These calculated values have been blurred a little, so none is exact

According to approximate HSE06, a single Mg atom replacing Zr and substitutional Ta on the Zr site side by side in monoclinic ZrO2 has a transition level above valence band (-1/-2) of 4.91 eV. At the approximate HSE06 level, N on O's site next to Sc on Hf's site in Hf0.5Zr0.5O2 in hafnia's polar orthorhombic form, with Hf and Zr in alternate (001) planes shows a transition level for +1/0 relative to the VBM of 1.86 eV. According to approximate HSE06, F at an interstitial site and B substituting for C on neighbouring sites in 4H-SiC (remark: B_C–F_i(+4) may not be converged) has a transition level above valence band (+4/+2) of 0.57 eV.